Learned estimates of DFT results for possibly hypothetical materials (not simulated directly)

Calculations on BeGa2SnN4 [I-42m] with an ML model of a calculation of effective masses (r²SCAN on HSE06's structure, without spin-orbit coupling) yield a mean hole mass of 0.91 mₑ.
Calculations on the (111) surface of Fr2TlScBr6 [Fm-3m] (from the bulk band edges) with ML-r²SCAN+rVV10 yield an ionization potential of 5.54 eV.
With ML-DFT-HSE06, we obtain for CrNa3KF6 [I-4, No. 82] an electronic permittivity of 1.98.
With ML-DFT-r2SCAN, we obtain for the (150) facet of AuV3 [Cmmm, No. 65] a surface energy of 2.22 J/m2.
Calculations on bilayer HfS with ML-r²SCAN+rVV10 (remark: this method failed a lab check) yield a work of separation of 0.520 J/m².
With ML-r²SCAN+rVV10, we obtain for ZrO2–La2O3–HfO2 glass (73.7 mol% ZrO2, 11.7 mol% La2O3, 14.5 mol% HfO2) (remark: a learned potential made the glass) a density of 6.17 g/cm³.
Calculations on single-layer antimonene in contact with Nb2CS2 with ML-r²SCAN+rVV10 yield a unrelaxed work of separation of 0.30 J/m².
With ML-DFT-r2SCAN, we obtain for K2GeOS2 [Cmc21] a hole mass of 3.18 m_e.